Task: estimate the ML-r2SCAN+rVV10 with HSE06 band edges result for Nb(110) on Ta2O5(100).
Answer: electron barrier height 0.8 eV

Q: What does ML-r2SCAN+rVV10 with HSE06 band edges give for Mo(110) on Ca-ended CaTiO3(010) (orthorhombic perovskite structure)?
A: The electron barrier height is 0.3 eV.

Task: estimate the ML-r2SCAN+rVV10 with HSE06 band edges result for W(110) on SrMoO4(001).
Answer: electron barrier height 0.8 eV

Q: What does ML-r2SCAN+rVV10 with HSE06 band edges give for Ti(0001) on Li-terminated LiAlO2(101)?
A: The electron barrier height is 1.4 eV.

Task: estimate the ML-r2SCAN+rVV10 with HSE06 band edges result for Cd(0001) on polar orthorhombic hafnia-type ZrO2(100).
Answer: electron barrier height 1.0 eV

Task: estimate the ML-r2SCAN+rVV10 with HSE06 band edges result for Sn(100) on BaO-ended BaTiO3(001) (cubic perovskite structure).
Answer: electron barrier height 1.2 eV

Q: What does ML-r2SCAN+rVV10 with HSE06 band edges give for Ru(0001) on BeO(10−10)?
A: The electron barrier height is 5.5 eV.

Q: What does ML-r2SCAN+rVV10 with HSE06 band edges give for Ta(110) on β-gallia-type Ga2O3(100)?
A: The electron barrier height is 0.2 eV.

Task: estimate the ML-r2SCAN+rVV10 with HSE06 band edges result for Rh(001) on ZnO(11−20).
Answer: electron barrier height 0.4 eV

Task: estimate the ML-r2SCAN+rVV10 with HSE06 band edges result for Zn(0001) on Sr-terminated SrHfO3(101).
Answer: electron barrier height 2.4 eV

Task: estimate the ML-r2SCAN+rVV10 with HSE06 band edges result for Cd(0001) on MoO3(100).
Answer: electron barrier height 0.4 eV

Task: estimate the ML-r2SCAN+rVV10 with HSE06 band edges result for V(110) on diamond-type C(111).
Answer: electron barrier height 4.0 eV